According to ML-r2SCAN with spin–orbit coupling, Ca2Gd2O5 (C2/c) has a conduction-band spin-splitting coefficient α of 0.0000 eV Å.
At the ML-HSE06 level, Cl14F7I3Ti6Zr3 (Cm) shows an optical anisotropy Δn of 0.374.